Estimates for ideal, clean interfaces

When a film of ZrSi2-type HfGe<sub>2</sub>(021) on hexagonal AlN(10-10) is calculated with ML-r2SCAN+rVV10 (remark: this method failed a lab check: work of separation), the work of separation is 1.31 J/m².
We ran ML-r2SCAN+rVV10 on a film of cubic Fe(110) on bcc Mo(100) and found that its work of separation is 4.52 J/m².
We ran ML-r2SCAN+rVV10 on a film of orthorhombic LaAsTe(001) on cubic AlAs(100) and found that its work of separation is 1.16 J/m².
When Ca(001) on a ZrN(110) substrate is calculated with ML-r2SCAN+rVV10 (remark: this method has passed no lab check, and failed one on pairs that react), the work of separation is 2.36 J/m².
When F-43m InSb(110) on R-3m SrNiF6(10-10) is calculated with ML-r2SCAN+rVV10, the work of separation is 1.38 J/m².
We ran ML-r2SCAN+rVV10 on a film of zinc-blende AlSb(110) on tetragonal MgSiAs<sub>2</sub>(100) and found that its work of separation is 1.07 J/m².
When a film of hcp Lu(0001) on tetragonal CoSn<sub>2</sub>(101) is calculated with ML-r2SCAN+rVV10, the work of separation is 2.82 J/m².
We ran ML-r2SCAN+rVV10 on P4/nmm HfSiS(001) on Fd-3m LaRu2(100) and found that its work of separation is 1.75 J/m².
We ran ML-r2SCAN+rVV10 on Pm-3m Pd3Sn(110) on P6/mmm TiB2(10-12) and found that its work of separation is 3.89 J/m².
We ran ML-r2SCAN+rVV10 on a film of tetragonal ZnF<sub>2</sub>(100) on cubic CaTe(100) and found that its work of separation is 0.63 J/m².
We ran ML-r2SCAN+rVV10 on a film of hexagonal YCu<sub>5</sub>(10-10) on tetragonal SrNb<sub>4</sub>O<sub>6</sub>(001) and found that its work of separation is 1.91 J/m².
We ran ML-r2SCAN+rVV10 on P6/mmm HfB2(10-11) on P-3m1 SnS2(0001) (remark: this method failed a lab check: work of separation) and found that its work of separation is 2.38 J/m².